Machine-learning estimates for possibly hypothetical materials (not calculations):

[ML-r2SCAN + spin-orbit coupling] tetragonal V₂Ti₄TaLiSr₂O₁₇ (I4/m): k-linear conduction-band spin-splitting coefficient = 0.0000 eV Å